Within ML-r2SCAN+rVV10 with HSE06 band edges, the CaF₂(111)/GdTaO₄(010) heterojunction (remark: 4f levels left out) is found to have a valence band step from GdTaO₄ to CaF₂ of -2.0 eV.
Within ML-r2SCAN+rVV10 with HSE06 band edges, the cubic C(111)/BaZnOS(001) heterojunction is found to have a valence band step from BaZnOS to C of -0.3 eV.
Within ML-r2SCAN+rVV10 with HSE06 band edges, the NiCl₂(0001)/KAgO(110) heterojunction is found to have a valence band step from KAgO to NiCl₂ of -2.3 eV.
the LiCl(100)/MgI₂(011̄1) heterojunction was studied in ML-r2SCAN+rVV10 with HSE06 band edges, where its valence band step from MgI₂ to LiCl equals -1.9 eV.